Task: estimate the ML-r2SCAN+rVV10 shifted to the HSE06 gap result for monoclinic K2TlYBr4 (#10).
Answer: Abbe number 14.1